Machine-learning estimates, not calculations

## Si2N2O (Cmc21), migration of interstitial Fe, orthorhombic, charge +1
surrogate r2SCAN results
migration enthalpy: 0.46 eV

## 2H-WSe2 (P63/mmc), Ba on W's site next to Si on W's site
ML-estimated HSE06 results
remark: shallow levels aren't counted
depth of the 0/-1 level below the CBM: 0.99 eV

## HfO2 (Pca21), vacancy of O next to interstitial Cu
surrogate HSE06 results
remark: shallow levels aren't counted
transition level above valence band (-3/-4): 6.05 eV

## La2O3 (P-3m1), Ta migration by the interstitial mechanism, hexagonal, charge +1
ML-predicted r2SCAN results
long-range migration barrier: 1.41 eV

## diamond, S on the C sublattice with Ga on the C sublattice as its nearest neighbour
ML-estimated HSE06 results
remark: shallow levels aren't counted
0/-1 level, VBM-referenced: 4.48 eV

## InGaZnO4 (P2/m), nearest-neighbour pair of K substituting for Zn and the Se-on-O substitution, an ordered alloy
surrogate HSE06 results
remark: shallow levels aren't counted
E(+4/+3) − E_VBM: 0.36 eV

## wurtzite AlN (P63mc), C on N's site next to interstitial N
ML-HSE06 results
remark: shallow levels aren't counted
-2/-4 level, VBM-referenced: 5.53 eV

## wurtzite GaN (P63mc), one Nb atom in place of a host Ga atom immediately neighbouring a single C atom replacing N
surrogate HSE06 results
pair binding energy (C_N(-1) + Nb_Ga(+2) → C_N–Nb_Ga(+1)): 1.5 eV

## zircon, ZrSiO4, C_int(+4)
ML-predicted r2SCAN results
kinetic barrier to long-range diffusion: 1.89 eV

## ZnO (P63mc), interstitial He diffusion, wurtzite, charge +2
ML-predicted HSE06 results
migration barrier: 1.13 eV

## MoS2, mobile interstitial Sb carrying total charge +1, bulk 2H
ML-estimated r2SCAN results
migration enthalpy: 0.91 eV

## bixbyite In2O3 (Ia-3), C on In's site next to N on O's site
ML-predicted HSE06 results
binding energy (positive if they attract) (between neutral defects): 2.2 eV